The ML-estimated longitudinal sound velocity of Li2Ga0.01Ge0.99Se3 is on the order of 3.24 km/s.